Surrogate-model predictions

Ru_i migration in CdTe (+1 charge state) was studied in ML-predicted r2SCAN, where its migration barrier equals 0.57 eV.
F_i migration in tetragonal SrTiO3 (+1 charge state) was studied in surrogate r2SCAN, where its migration barrier equals 1.74 eV.
Within ML-r2SCAN, Cl migration by the vacancy mechanism in Si2N2O (Cmc21) (orthorhombic, on N's site, paired with a vacancy of N, charge +3) is found to have a migration barrier of 4.37 eV.
Within estimated r2SCAN, Mo_i migration in GaSb (+2 charge state) is found to have a migration barrier of 1.06 eV.
Ti migration by the vacancy mechanism in CoSi2 (Fm-3m) (fluorite-type, on Si's site, paired with a vacancy of Si) was studied in surrogate r2SCAN, where its migration barrier equals 2.14 eV.
Lu_i migration in β-Ga2O3 (+3 charge state) was studied in estimated HSE06, where its migration barrier equals 1.06 eV.
Within ML-r2SCAN, N migration by the interstitial mechanism in ZrO2 (P21/c) (monoclinic, charge +5) is found to have a migration barrier of 1.64 eV.
Sc_i migration in rutile TiO2 (+3 charge state) was studied in estimated r2SCAN, where its migration barrier equals 0.73 eV.
Diffusion of zinc-site beryllium via zinc vacancies in zinc-blende ZnS (-2 charge state) was studied in surrogate r2SCAN, where its migration barrier equals 1.52 eV.
Within estimated r2SCAN, As_i migration in ZnSe (neutral) is found to have a migration barrier of 0.5 eV.
Within ML-predicted HSE06, Nb migration by the interstitial mechanism in Al2O3 (C2/m) (θ-phase, charge +5) is found to have a migration barrier of 2.08 eV.
Within surrogate HSE06, B_i migration in orthorhombic YF3 (+1 charge state) is found to have a migration barrier of 1.04 eV.
Within surrogate r2SCAN, diffusion of oxygen-site tellurium via oxygen vacancies in α-quartz SiO2 (+2 charge state) is found to have a migration barrier of 4.03 eV.
N migration by the interstitial mechanism in ZnTe (F-43m) (zinc-blende, charge -2) was studied in ML-estimated r2SCAN, where its migration barrier equals 1.13 eV.
Diffusion of aluminum-site rhenium via aluminum vacancies in AlN (-2 charge state) was studied in estimated HSE06, where its migration barrier equals 3.14 eV.
B migration by the vacancy mechanism in Mo (Im-3m) (bcc, on Mo's site, paired with a vacancy of Mo) was studied in estimated r2SCAN, where its migration barrier equals 1.4 eV.
Within estimated r2SCAN, Mo migration by the interstitial mechanism in HfSiO4 (I41/amd) (zircon-type, charge +3) is found to have a migration barrier of 1.26 eV.
Within estimated r2SCAN, N_i migration in zinc-blende BAs (-3 charge state) is found to have a migration barrier of 1.93 eV.
Within surrogate HSE06, As migration by the interstitial mechanism in Si3N4 (P63/m) (β-phase, charge +3) is found to have a migration barrier of 0.32 eV.
Within surrogate HSE06, Se migration by the interstitial mechanism in LiTaO3 (R3c) (rhombohedral, charge +2) is found to have a migration barrier of 1.47 eV.
Within estimated HSE06, diffusion of indium-site tungsten via indium vacancies in bixbyite In2O3 (-3 charge state) is found to have a migration barrier of 2.82 eV.
Within surrogate HSE06, In_i migration in 4H-SiC (+1 charge state) is found to have a migration barrier of 2.28 eV.
Within surrogate HSE06, I migration by the vacancy mechanism in BN (P63/mmc) (hexagonal, on N's site, paired with a vacancy of N, charge -1) is found to have a migration barrier of 4.68 eV.
Ga_i migration in garnet Y3Al5O12 (+3 charge state) was studied in ML-HSE06, where its migration barrier equals 0.83 eV.